Rough figures, taken from calculations and perturbed at random

Crystal & Space group & Case & Functional & Transition level above valence band (+1/0) [eV] \\
\hline
wurtzite GaN & P63mc & Ca on Ga's site next to Ge on Ga's site & approximate HSE & -0.03 \\
diamond cubic Si & Fd3̄m, no. 227 & S substitutional paired with a Ge substitutional & approximate HSE & 1 \\